Learned estimates of DFT results for materials that may not exist.

When Ag replacing Zn (AgZn) in ZnS in F4̄3m is calculated with ML-HSE06 (remark: further charges may be stable), the trap level E_t − E_v (-/0) is 0.72 eV. We ran ML-HSE06 on an O vacancy (VO) in Gd₂Ti₂O₇ in C2/m (remark: further charges may be stable) and found that its trap level E_t − E_v (-/0) is 4.92 eV.